Estimates from a network trained on simulations:

When Ba4Sr3Ca12CdTe20 [I4/mmm] (temperature: 300) is calculated with ML-r2SCAN+rVV10, the κ_L (avg., isotopically pure, 300 K, r2SCAN-BTE) is 2.9 W m-1 K-1.
We ran ML-r2SCAN+rVV10 on Zr3Hg2OsBr8 [C2/m] (at 300 K) and found that its isotopically pure lattice thermal conductivity is 0.8 W m-1 K-1.
When Al2AsS4 [P4/nnc] (temperature: 300 K) is calculated with ML-r2SCAN meta-GGA, the isotopically pure lattice thermal conductivity is 5 W m-1 K-1.
When In2HgBi3W6O24 [P-4m2] (at 300 K) is calculated with ML-r2SCAN meta-GGA, the isotopically pure lattice thermal conductivity is 1.7 W m-1 K-1.